A fitted model's guesses for materials that may not exist (not first-principles results)

formula & symmetry & case & method & remark & result \\
\hline
I dissolved in W at 700 K & - & - & ML-DFT-r2SCAN & - & grain boundary segregation free energy -2.35 eV \\
La$_6$MoO$_{12}$ & #148 & Mo$_\text{i}$ & ML-DFT-HSE06 & further charges may be stable & (+/0) CTL above the VBM 3.37 eV \\
YScO3 & Ibca & Cl on O's site & ML-DFT-HSE06 & further charges may be stable & (+/0) CTL above the VBM 4.76 eV \\
Pnma PtGe(011) on Fddd Ag2SeO4(001) & - & - & ML-r2SCAN+rVV10 with HSE06 band edges & this method failed a lab check & electron Schottky barrier 0.40 eV \\
Cs$_2$ZrSnS$_4$ & #13 & (10$\bar{1}$) surface & ML-r2SCAN+rVV10 & - & ionization energy 3.38 eV \\
Li$_2$CdSiTeS$_3$ & #8 & - & ML-DFT-HSE06 & - & high-frequency relative permittivity 4.96 \\
amorphous B81K19 oxide & - & - & ML-DFT-r2SCAN & a learned potential made the glass & static dielectric constant ε$_0$ 5.03 \\
ordered TlBr$_{0.25}$Cl$_{0.75}$ & #221 & - & ML-r2SCAN+rVV10 & - & predicted band-gap energy 2.20 eV \\
CaOsGe$_3$ & #107 & - & ML-DFT-PBEsol & - & incompressibility 99 GPa \\
Ga–Te–Se glass (7 at.% Ga, 12 at.% Te and 81 at.% Se) & - & - & ML-r2SCAN+rVV10 & a learned potential made the glass & Young's modulus (Y) 14.9 GPa \\
MnCu$_3$Au$_2$ & #70 & (001) surface & ML-DFT-r2SCAN & - & surface formation energy 1.35 J/m² \\
Ba$_2$As$_7$Cl & #11 & (100) surface, from the bulk band edges & ML-r2SCAN+rVV10 & - & ionization energy 4.60 eV \\
I4/mcm Ba3SiO5(112) on F-43m SiGe(110) & - & - & ML-r2SCAN+rVV10 & this method failed a lab check & W$_{sep}$ 0.78 J/m² \\
Ca$_2$(O$_2$)Cl$_2$ & #12 & - & ML-r2SCAN+rVV10 & - & electron effective mass m* 1.75 m₀ \\
Sr$_2$LaPaAs$_4$ & #10 & - & ML-r2SCAN+rVV10 & - & hole effective mass m$_h$* 0.59 m₀ \\
Ti$_5$Fe$_4$Hg$_2$ & #139 & - & ML-DFT-r2SCAN & - & ΔE$_f$ -0.12 eV atom⁻¹ \\
cubic Ti$_3$AlC(110)/cubic ScAl$_3$(110) stack & - & - & ML-r2SCAN+rVV10 & this method failed a lab check & W$_{sep}$ 3.81 J/m² \\
a-Al$_2$O$_3$/LiW interface, with 7 interfacial O atoms per nm² & - & - & ML-DFT-r2SCAN & a learned potential made the glass; this method failed a lab check & effective work function (EWF) 3.53 eV \\
Rb6CaBr8 & Fm-3m & - & ML-r2SCAN+rVV10 & - & hole effective mass m$_h$* 7.9 m₀ \\
Sn$_3$SbAs & #11 & - & ML-r2SCAN+rVV10 & - & ΔE$_f$ 0.00 eV atom⁻¹ \\
ordered Mg$_{0.125}$Zn$_{0.875}$V$_2$Bi & #41 & (131) surface & ML-r2SCAN+rVV10 & - & work function φ 4.09 eV \\
lanthanum orthoantimonate & #30 & - & ML-r2SCAN, quasi-harmonic to first order & - & direction-averaged linear expansion coefficient α$_L$(300 K) computed with the r2SCAN functional 5.7 ppm/°C \\
TiV$_3$C & #62 & (105) surface & ML-DFT-r2SCAN & - & surface formation energy 2.74 J/m² \\
Pd(111)/ilmenite-type ZnTiO$_3$(10$\bar{1}$4) & - & - & ML-r2SCAN+rVV10 with HSE06 band edges & - & electron Schottky barrier 1.91 eV \\